Ca2Si(100) covered by PtP2(100) by ML-r²SCAN+rVV10 with HSE06 band edges → valence-band offset (PtP2 minus Ca2Si) -0.27 eV
Al2O3 with an Al3Au metal gate by ML-r2SCAN meta-GGA (remark: a learned potential made the glass) → work of adhesion W_ad for rigid separation 1.76 J m⁻²
Sc7Pd2Te2 [Imm2], (132) surface plane by ML-RPBE → DFT-RPBE adsorption energy E_ads of H -1.01 eV
Ba8PdGa2 [C2/m], (201) surface plane by ML-r²SCAN+rVV10 → vacuum work function 2.30 eV